Neural-network predictions (not calculations).

tetragonal CaGePoRuSc (P4/nmm, No. 129); ML-r²SCAN; room-temperature resistivity 50 uOhm cm
a-Si0.52Al0.45Ca0.03O1.593N0.102; ML-r2SCAN+rVV10 (remark: a learned potential made the glass); formation energy per atom -2.92 eV/atom
a-Si0.39Al0.29Zr0.19La0.13O1.302N0.325; ML-r2SCAN with HSE06's shift (remark: a learned potential made the glass; this method failed a lab check); predicted Tauc optical gap 4.47 eV
orthorhombic C5Co4Ni2Os5Ti10 (Pmm2, No. 25); ML-r²SCAN; average linear thermal expansion coefficient at room temperature 6.7 ×10⁻⁶ K⁻¹
a-Ge11As8Sb20Se61; ML-r2SCAN+D3 (remark: a learned potential made the glass); predicted bandgap without tail states 1.69 eV
rhombohedral NS4Se3Y8(01-15) slab (R-3m, No. 166); ML-GGA-PBEsol; work function φ 2.66 eV
amorphous Zr0.58Al0.24La0.09Y0.09O1.79; ML-r²SCAN (remark: a learned potential made the glass); zero-frequency dielectric constant 20.2
monolayer hafnium diselenide supported on iridium ditelluride; ML-r2SCAN+rVV10 with HSE06 band edges (remark: this method failed a lab check); n-type Schottky barrier 0.30 eV